Estimates, from a fitted model

Columns: ML-estimated heat conductivity [W/(m K)]; ML-estimated formation enthalpy [eV/atom]; ML-estimated modulus of rigidity [GPa]; ML-estimated elastic modulus [GPa]; ML-estimated Debye temperature [K]
Fe3MoO6 | 2.68, -1.69, 42.9, 116, 410
Sb2S0.3Se2.7 | 0.81, -0.26, 14.3, 35.2, 180
Ba3RuSe5 | 0.63, -1.54, 18.3, 48.3, 180
Er2Yb2Y2Si6O21 | 4.09, -3.55, 67, 187, 500
Rb3B12H12Br | 1.77, -0.47, 12.9, 31.6, 320
Mn0.78Fe0.22O | 4.86, -1.89, 52, 136, 470
Hf0.9Nd0.1O1.9 | 3.03, -3.86, 90, 232, 440
Na2TiO3 [C2/c] | 3.02, -2.69, 34.6, 90, 470